crystal	symmetry	case	theory	remark	result
ZrIr3/3C-SiC(001) Schottky junction	-	-	ML-r2SCAN with HSE06 band edges	this method failed a lab check	Schottky barrier to the conduction band 0.63 eV
C10Cr6Si3Th8	P6222, no. 180	(11-20)-oriented surface	an ML model of the study of adsorption in HSE06+D4 (starting from r2SCAN's structures)	-	ΔE_S* (HSE06+D4) -3.32 eV
VCrO4·H2O	C2/c, no. 15	-	ML-r2SCAN+U	-	formation enthalpy -1.88 eV/atom
C2/m AlNbO4(001) on Pm-3m BaSnO3(100), fit 4	-	-	ML-r2SCAN+rVV10 with HSE06 band edges	-	valence band discontinuity ΔEv (positive if higher in AlNbO4) -0.80 eV
1L antimonene/Pd(110) interface	-	-	ML-r2SCAN+rVV10 with HSE06 band edges	this method failed a lab check	Schottky barrier to the conduction band 1.03 eV
tetragonal Sn(110) on a cubic CsH(100) substrate, coincidence cell 3	-	-	ML-r2SCAN+rVV10	this method failed a lab check	work of separation 0.37 J m-2
CaF2-type NiSi2(110)/cubic SrO(100) Schottky contact	-	-	ML-r2SCAN+rVV10 with HSE06 band edges	this method failed a lab check	Schottky barrier to the conduction band 2.95 eV
Fm-3m Ag(110) on P42/mcm AgTaF6(001)	-	-	ML-r2SCAN+rVV10 with HSE06 band edges	this method failed a lab check	Schottky barrier to the conduction band 1.99 eV
Mg4Nb2O9	P-3c1, no. 165	Fe_Mg	ML-r2SCAN with HSE06 band edges	further charges may be stable	acceptor level (0/−1) above Ev 4.73 eV
rutile-type SnO2(101) with a CuAu(101) overlayer	-	-	ML-r2SCAN+rVV10	this method failed a lab check	work of separation 1.44 J m-2
F5RbTe	P42/mcm, no. 132	-	ML-r2SCAN meta-GGA	-	average electron effective mass 1.30 mₑ
SrRu4Bi12	Im-3	-	ML-r2SCAN meta-GGA	-	average linear thermal expansion coefficient at 300 K 10.8 ppm/°C
Sc3InCu24PtAu3	Pmmm	-	ML-r2SCAN meta-GGA	-	estimated VBM–CBM gap 0.00 eV
HgMg4BeTe6	Cm	(31-1) surface	ML-r2SCAN+rVV10	-	surface energy γ 0.42 J m-2
O4RuSb	Pbcn, no. 60	-	ML-r2SCAN, quasi-harmonic to first order	-	mean linear thermal expansion coefficient at 300 K from r2SCAN 4.4 ppm/°C
PdSn3Ti5	Cm, no. 8	-	ML-r2SCAN meta-GGA	-	shear modulus 53 GPa